Q: What does ML-DFT-r2SCAN give for FeTi2Te4 in C2/m?
A: The mean imaginary dielectric constant ε₂ due to interband transitions at wavelengths of 800 to 2500 nm is 20.0.

Q: What does ML-r2SCAN shifted to the HSE06 gap give for La3NiAlSe7 in P63?
A: The photon energy at which the direct absorption coefficient reaches 10 μm⁻¹ is 2.96 eV.

Q: What does ML-r2SCAN+rVV10 give for SrCa7Mn4Fe4Te24 in C2/m?
A: The energetic preference for ferromagnetism over the lowest-lying alternative ordering is -37 meV per magnetic atom.

Task: estimate the ML-r2SCAN with HSE06 band edges result for a magnesium substitutional on oxygen in Cs2V3Fe3N2O18 in P3m1 (remark: further charges may be stable).
Answer: (+1/0) CTL below the CBM 0.66 eV